Machine-learning estimates, not calculations

With ML-hybrid DFT (HSE06), we obtain for a Na–As defect pair (Na_Al–As_N) in wurtzite aluminium nitride an association energy (energy released on pairing) for (As_N-Na_Al)[+1] formed from As_N[+1] + Na_Al[0] of 2.96 eV.
Calculations on Cl on Ge's site next to interstitial Be in diamond-cubic Ge (Fd-3m) with ML-hybrid DFT (HSE06) yield an association energy (energy released on pairing) for (Cl_Ge-Be_i)[+1] formed from Cl_Ge[+1] + Be_i[0] of 1.75 eV.
With ML-estimated hybrid DFT (HSE06), we obtain for a La–Cu defect pair (La_Hf–Cu_Zr) in hafnium zirconate (No. 7) (chemically ordered alloy) an association energy (energy released on pairing) for (Cu_Zr-La_Hf)[−1] formed from Cu_Zr[0] + La_Hf[−1] of 1.04 eV.
Calculations on a Na–Ti defect pair (Na_i–Ti_Mo) in molybdenite (moly disulfide) (No. 194) with surrogate hybrid DFT (HSE06) yield an association energy (energy released on pairing) for (Ti_Mo-Na_i)[−1] formed from Ti_Mo[−2] + Na_i[+1] of 0.88 eV.
Calculations on a Cr–Al defect pair (Cr_i–Al_Hf) in m-hafnium(IV) oxide with ML-predicted hybrid DFT (HSE06) yield an association energy (energy released on pairing) for Fermi level at the host's own trapped hole's level of 1.25 eV.
Calculations on Al on Si's site next to interstitial F in 3C-SiC (F-43m) with estimated hybrid DFT (HSE06) yield an association energy (energy released on pairing) for Fermi energy at the conduction band edge of -0.29 eV.
With surrogate hybrid DFT (HSE06), we obtain for an O–Ni defect pair (O_i–Ni_i) in zincblende gallium monophosphide (No. 216) an association energy (energy released on pairing) for (Ni_i-O_i)[+1] formed from Ni_i[+1] + O_i[0] of 0.35 eV.
Calculations on a Co–Cd defect pair (Co_i–Cd_Ga) in alpha-gallium mononitride with estimated hybrid DFT (HSE06) yield an association energy (energy released on pairing) for (Cd_Ga-Co_i)[+1] formed from Cd_Ga[−1] + Co_i[+2] of 1.3 eV.